Rough figures, taken from calculations and perturbed at random

Task: estimate the approximate HSE06 result for a Sb vacancy in zinc-blende GaSb (remark: v_Sb(-1) can rearrange into a lower defect; v_Sb can rearrange into a lower defect).
Answer: position of the +1/-1 level above the VBM 0.41 eV

Q: What does approximate HSE06 give for the C_Al-F_O complex in alpha-Al2O3 in R-3c (remark: C_Al–F_O(-3) has rearranged away from the named sites; C_Al–F_O(-4) can rearrange into a lower defect; C_Al–F_O(-4) has rearranged away from the named sites; C_Al–F_O(-4) may not be converged; C_Al–F_O can rearrange into a lower defect)?
A: The position of the -3/-4 level above the VBM is 6.4 eV.

Task: estimate the approximate HSE06 result for the N_P substitutional defect next to a vacancy on the In sublattice in zinc-blende InP (remark: the host may rearrange around N_P–v_In(+5); N_P–v_In(+3) can rearrange into a lower defect; the host may rearrange around N_P–v_In(+3); N_P–v_In can rearrange into a lower defect; at or just beyond a band edge in HSE06).
Answer: thermodynamic +5/+3 level above the valence band -0.03 eV

Q: What does approximate HSE06 give for the first-neighbour pair formed by Sn on the Hf sublattice and the Y_Hf substitutional defect in monoclinic HfO2 in P21/c?
A: The 0/-1 charge-state transition energy above the VBM is 0.84 eV.

Q: What does approximate HSE06 give for the nearest-neighbour pair of F on the O sublattice and the Sc_Hf substitutional defect in Hf0.5Zr0.5O2 in hafnia's polar orthorhombic form, with Hf and Zr in alternate (001) planes?
A: The thermodynamic -1/-2 level above the valence band is 5.32 eV.

Q: What does approximate HSE06 give for B on the Ge site in α-quartz GeO2?
A: The thermodynamic 0/-1 level above the valence band is 1.76 eV.

Task: estimate the approximate HSE06 result for Si occupying one C site as a nearest neighbour of a single Si atom replacing C in diamond (C).
Answer: +1/0 charge-state transition energy above the VBM 0.52 eV

Task: estimate the approximate HSE06 result for the Be_Ga-F_i pair in wurtzite GaN in P63mc (remark: Be_Ga–F_i(+1) can rearrange into a lower defect; Be_Ga–F_i can rearrange into a lower defect).
Answer: +1/0 thermodynamic level (from VBM) 0.05 eV

Task: estimate the approximate HSE06 result for the first-neighbour pair formed by substitutional Hf on the Al site and the Ca-on-Al substitution in wurtzite AlN.
Answer: 0/-1 charge-state transition energy above the VBM 5.34 eV

Task: estimate the approximate HSE06 result for Ca on Sn's site in rutile SnO2.
Answer: transition level above valence band (0/-1) 1.06 eV